Machine-learning estimates, not calculations

4H-silicon carbide, S–Be complex (S_{C}–Beᵢ) | estimated HSE06 hybrid DFT (remark: shallow levels aren't counted) | (+/2+) CTL above the VBM 2.31 eV
monoclinic hafnia, Auᵢ diffusion, q=+1 | ML-HSE06 hybrid DFT | migration barrier 2.51 eV